Estimated by a model fitted to DFT

formula, symmetry, system, method, result
4H-carborundum, -, (Coᵢ + V(C)) complex, ML-HSE06 hybrid DFT, E_b for V(C)⁻ + Coᵢ⁰ → (V(C)-Coᵢ)⁻ (> 0 is attractive) 3.33 eV
orthorhombic hafnium(IV) oxide, Pca2₁, (W(Hf) + Te(O)) complex, ML-estimated HSE06 hybrid DFT, E_b for Te(O)²⁺ + W(Hf)²⁺ → (Te(O)-W(Hf))⁴⁺ (> 0 is attractive) 0.05 eV
c-boron monoarsenide, -, (Sb(B) + As(B)) complex, ML-HSE06 hybrid DFT, "E_b for p-type limit, E_F = E_v (> 0 is attractive) -1.74 eV"
monoclinic hafnium zirconate, Pc, "(In(Hf) + Ga(Hf)) complex, ordered alloy", estimated HSE06 hybrid DFT, E_b for Ga(Hf)⁰ + In(Hf)⁰ → (Ga(Hf)-In(Hf))⁰ (> 0 is attractive) 0.84 eV